Estimates, from a fitted model

compound | ML-estimated bulk modulus [GPa]
Li₂Mg₂Se₃O₁₂ | 55
Sn₃In | 47
BrCaGdO₂ | 70
Mg₂(OH)₃Br | 37
ScGe₂HO₆ | 80
YbMn2P2 | 73
ZrRhS₃ | 80
BiPH₅CO₇ | 31